Task: estimate the ML-r²SCAN result for Li3Zn21Te40 (Pmm2).
Answer: absorption of a small sphere in water (400 to 700 nm) 10.1 μm²/μm³

Task: estimate the ML-r²SCAN result for La2Pd3AlGa4 (P2/m).
Answer: Debye temperature 238 K

Task: estimate the ML-r2SCAN with spin–orbit coupling result for ScWN3 (P21/m).
Answer: conduction spin splitting 0.0 meV

Task: estimate the ML-r²SCAN result for palladium sulfide (PdS) (R3m).
Answer: wavelength (dip in reflectance) 596 nm

Task: estimate the ML-r²SCAN result for MoPt12In3 (P4/mmm).
Answer: size of the spin polarisation at Fermi level 5.5 %

Task: estimate the ML-r²SCAN result for Ba4Te3Se (Cmmm).
Answer: r2SCAN gap without the coupling 1.98 eV

Task: estimate the ML-r²SCAN result for Ag2TaNbO6 (P21212).
Answer: gap slope with pressure -17 meV/GPa

Q: What does ML-r2SCAN with spin–orbit coupling give for RbTl2VS4 (I-42m)?
A: The valence spin splitting coefficient α is 0.1347 eV Å.

Q: What does ML-r2SCAN with spin–orbit coupling give for K2ZnSbH (P21/m)?
A: The valence spin splitting coefficient α is 0.0000 eV Å.

Q: What does ML-r2SCAN+U give for FeTaV2O6 (P1)?
A: The mean phonon frequency is 358 cm-1.

Q: What does ML-r2SCAN+rVV10 give for hexagonal Ti2AlC (0001) covered by face-centered cubic platinum (100)?
A: The contact potential is 1.01 eV.

Q: What does ML-r²SCAN give for Sr6Hf4Ti2Au3 (Immm)?
A: The elastic constant (C11) is 71 GPa.